ML estimates for real and hypothetical materials (not first-principles results).

With ML-r2SCAN on a learned potential's paths, we obtain for interstitial Ca diffusion in ordered Ba0.5Ca0.5O2 [#2] (ion charge: 2, path: the easiest) an E_m of 0.6 eV.
Calculations on Tl vacancy migration in O5 Tl4 W1 [#85] (ion charge: 2, path: the easiest) with ML-HSE06 on a learned potential's paths yield an E_m of 0.4 eV.
Calculations on O vacancy migration in Cr1 Ni7 O16 [#164] (ion charge: 2, path: the easiest) with ML-r2SCAN+U on a learned potential's paths yield an E_m of 2.1 eV.
With ML-r2SCAN on a learned potential's paths, we obtain for Zn migration by the interstitial mechanism in La10Nb2Zn5Si6 [P21] (path: the easiest) an E_m of 0.5 eV.
With ML-r2SCAN+U on a learned potential's paths, we obtain for P vacancy migration in Ba2 O5 P1 Rb1 [#140] (ion charge: 2, path: the easiest) an E_m of 2.5 eV.
With ML-r2SCAN on a learned potential's paths, we obtain for Ru migration by the interstitial mechanism in Nb2Ru5AlB2 [C2/m] (path: the easiest) an E_m of 0.5 eV.
With ML-r2SCAN+U on a learned potential's paths, we obtain for Na migration by the interstitial mechanism in NaMnCoF6 [P321] (charge: 1, path: the easiest) an E_m of 0.2 eV.
Calculations on K vacancy migration in K1 Nb1 O3 [#15] (ion charge: 2, path: the easiest) with ML-HSE06 on a learned potential's paths yield an E_m of 0.7 eV.
Calculations on F vacancy migration in Al3 Ca1 F12 N1 O2 [#12] (ion charge: -1, path: the easiest) with ML-HSE06 on a learned potential's paths yield an E_m of 0.6 eV.
Calculations on interstitial O diffusion in La5 Mn6 O1 [#12] (path: the easiest) with ML-r2SCAN on a learned potential's paths yield an E_m of 1.1 eV.
Calculations on interstitial Ca diffusion in Al5 Ca3 La3 Sr2 Zn2 [#8] (path: the easiest) with ML-r2SCAN on a learned potential's paths yield an E_m of 0.3 eV.
Calculations on O vacancy migration in Cu2 O3 Ra1 [#141] (ion charge: -2, path: the easiest) with ML-HSE06 on a learned potential's paths yield an E_m of 1.0 eV.